# Estimates from a network trained on simulations for real and hypothetical materials

Formula, Symmetry, Theory, Result
AgIn3As2Se2, No. 115, ML-r²SCAN+rVV10, hole mass 0.62 m_e
Sb2MnSe4, No. 160, ML-hybrid DFT (HSE06), hole mass 0.56 m_e
Gd2HfTeI4, No. 1, "ML-r²SCAN, averaged at 300 K, over all directions", mean hole mass 1.51 mₑ
Ca2CrSbO6, No. 60, ML-r²SCAN+U, hole mass 4.6 m_e
Li2SnBr4, No. 18, ML-r²SCAN+rVV10, hole mass 1.41 m_e
NH4Al(NH3)Br4, C2, ML-r²SCAN+rVV10, hole mass 3.3 m_e
Sc4In2Cu3H36C12Br12, No. 5, ML-r²SCAN+rVV10, hole mass 12.9 m_e
NaTaSe3, P21/m, ML-r²SCAN+rVV10, hole mass 0.69 m_e
C10H4N4S4, P21/c, ML-r²SCAN+rVV10, hole mass 3.9 m_e
PbAc2I2, No. 164, ML-r²SCAN+rVV10, hole mass 1.27 m_e
Sm7VO4S8, No. 55, ML-DFT (r2SCAN), hole mass 19.7 m_e
Li2ZrMn3Co3O12, No. 129, ML-r²SCAN+U+rVV10, hole mass 3.8 m_e